However they are worded, all statements below give machine-learned estimates of the named method's results, not calculations or measurements. Some random noise has been added.

With the surrogate HSE06 hybrid DFT functional, the binding energy (positive if bound) for neutral pair from neutral constituents for a vacancy–Fe defect pair (V_Mo–Feᵢ) in 2H-molybdenum disulphide (P6₃/mmc) works out to 4.2 eV.
Modelling the interface between TiN(001) and ZrO2(-111) (baddeleyite type) containing 11.3 atoms of O per square nanometre (remark: not checked against measurements) with surrogate r2SCAN meta-GGA, one finds that the interfacial work of separation is about 0.1 J m-2.
Surrogate r2SCAN meta-GGA | the In-on-Ge substitution at the interface between Ca5Si3 (relaxed from COD 1525743) and Ge(001) (remark: an idealized interface) | interface segregation energy | about -1.0 eV
Going by surrogate r2SCAN meta-GGA, the interface segregation energy (referenced to the dopant inside the semiconductor, negative if the best interface site attracts it) for Ga on the Ge sublattice at the boundary between Ge(111) and a film of Ni3Ge (Cu3Au type) (remark: an idealized interface) should be 0.01 eV.
Property: complex binding energy (positive if bound) for neutral pair from neutral constituents; system: the (Sb_Ga + Cu_i) complex in CuAu-type In0.5Ga0.5As (atomically ordered alloy); surrogate HSE06 hybrid DFT value: about 0.3 eV.
